Estimates, from a fitted model

We study RbNdTeSe, whose ML-estimated energy gap is 3.15 eV.

We study K3Nb0.04Ta1.96Ag3Se8, whose ML-estimated energy gap is 2.30 eV.

We study AgTi2Sb3, whose ML-estimated volume per atom V₀ is 22.8 Å³.

We study Li0.7Na0.3Cu3TiSe4, whose ML-estimated energy gap is 2.13 eV.